ML-r2SCAN gives Al19B22Fe59 glass (remark: a learned potential made the glass) a formation energy E_f of -0.05 eV/atom.
ML-r2SCAN+rVV10 predicts that Li0.87Ge0.07Ba0.06O0.635 glass (remark: a learned potential made the glass) has a formation energy E_f of -2.24 eV/atom.
ML-r2SCAN predicts that B22C6Fe59Ta13 glass (remark: a learned potential made the glass) has a formation energy E_f of 0.03 eV/atom.
ML-r2SCAN gives B22Fe57Hf12W9 glass (remark: a learned potential made the glass) a formation energy E_f of 0.01 eV/atom.
ML-r2SCAN+rVV10 gives amorphous W98La2 oxynitride with 64% N (remark: a learned potential made the glass) a formation energy E_f of -1.15 eV/atom.
ML-r2SCAN+rVV10 predicts that Ba39N33O8Si20 glass (2.915 g/cc) (remark: a learned potential made the glass) has a formation energy E_f of -1.09 eV/atom.
ML-r2SCAN+rVV10 predicts that N58O7Si35 glass (2.595 g/cc) (remark: a learned potential made the glass) has a formation energy E_f of -1.17 eV/atom.
ML-r2SCAN+rVV10 predicts that H22Mo39Si39 glass (2.405 g/cc) (remark: a learned potential made the glass) has a formation energy E_f of 0.06 eV/atom.